ML estimates (not calculations)

Ir$_9$Ni$_4$Fe$_3$Be$_4$Ti$_2$ (Cm, #8) by ML-r2SCAN → electrical resistivity at 300 K 41.1 μΩ-cm
Sn$_2$Cu$_6$MgTe$_8$ (P-6m2, #187) by ML-r2SCAN → electrical resistivity at 300 K 76 μΩ-cm
BiTa3Se6 (P63/mcm) by ML-PBEsol + SOC → electrical resistivity at 300 K 91 μΩ-cm
Y6B3P4C2 (P4/mmm) by ML-r2SCAN → electrical resistivity at 300 K 41.8 μΩ-cm